1. Ca3Be2Zn3CoS15 (P2_1/c): ML-r2SCAN meta-GGA largest spin moment within a sphere 1.9 μB
2. FrRb2CrO2 (I4/mmm): ML-r2SCAN meta-GGA largest spin moment within a sphere 2.6 μB
3. SrIrO3 (P2_1/m): ML-r2SCAN meta-GGA largest spin moment within a sphere 0.4 μB
4. RaFe2(P2O7)2 (P-1): ML-r2SCAN+U largest spin moment within a sphere 4.1 μB
5. VAl6Ag (P4/mmm): ML-r2SCAN meta-GGA largest spin moment within a sphere 1.4 μB
6. La3Fe2Co5As4P6 (Amm2): ML-r2SCAN meta-GGA largest spin moment within a sphere 1.3 μB
7. CoGePaO6 (C2): ML-r2SCAN+U largest spin moment within a sphere 3.0 μB
8. ZrFeC3 (Cmcm): ML-r2SCAN meta-GGA largest spin moment within a sphere 1.5 μB
9. LaFeGa5 (P4/mmm): ML-r2SCAN meta-GGA largest spin moment within a sphere 2.3 μB
10. CoPdAl2 (P4/mmm): ML-r2SCAN meta-GGA largest spin moment within a sphere 1.0 μB
11. Y2Zn9Ni5O17 (Cm): ML-r2SCAN+U largest spin moment within a sphere 1.7 μB
12. Ba2CoTaO6 (Fm-3m): ML-r2SCAN meta-GGA largest spin moment within a sphere 2.3 μB
13. Ag3(VO4)2 (P-1): ML-r2SCAN meta-GGA largest spin moment within a sphere 0.4 μB
14. Fr2IrF6 (P-3m1): ML-r2SCAN meta-GGA largest spin moment within a sphere 0.5 μB
15. AgNiVO4 (P-1): ML-r2SCAN+U largest spin moment within a sphere 1.7 μB
16. Co2CuB4Mo3Ir2 (Cm): ML-r2SCAN meta-GGA largest spin moment within a sphere 1.0 μB
17. ZnMnVO4 (P-1): ML-r2SCAN+U largest spin moment within a sphere 4.1 μB
18. Cr2AlO4 (I-4m2): ML-r2SCAN+U largest spin moment within a sphere 3.0 μB
19. La2FeNSi4 (Amm2): ML-r2SCAN meta-GGA largest spin moment within a sphere 1.9 μB
20. MnMgTi(PO4)3 (R3c): ML-r2SCAN+U largest spin moment within a sphere 4.1 μB
21. Y9Fe2N8 (Imm2): ML-r2SCAN meta-GGA largest spin moment within a sphere 2.4 μB
22. YRuIn (P-62m): ML-r2SCAN meta-GGA largest spin moment within a sphere 0.5 μB
23. ThNiAs2 (P4/nmm): ML-r2SCAN meta-GGA largest spin moment within a sphere 0.4 μB
24. Ca2Mn2ZnO10 (P2221): ML-r2SCAN meta-GGA largest spin moment within a sphere 1.6 μB
25. CaNi2Au6O12 (I4_1/amd): ML-r2SCAN+U largest spin moment within a sphere 1.7 μB
26. Zn7Ir6 (R-3m): ML-r2SCAN meta-GGA largest spin moment within a sphere 0.4 μB
27. InFeF3 (C2/m): ML-r2SCAN+U+rVV10 largest spin moment within a sphere 3.4 μB
28. Cs6Na2Co5I2O21 (Cmce): ML-r2SCAN+U largest spin moment within a sphere 2.7 μB
29. Mg4VC4 (P-1): ML-r2SCAN meta-GGA largest spin moment within a sphere 0.5 μB
30. Co4Ge5 (Pnma): ML-r2SCAN meta-GGA largest spin moment within a sphere 0.8 μB
31. Ba2LuCu2FeO7 (Ima2): ML-r2SCAN+U largest spin moment within a sphere 3.7 μB
32. VFe4Ag3 (Fmmm): ML-r2SCAN meta-GGA largest spin moment within a sphere 2.9 μB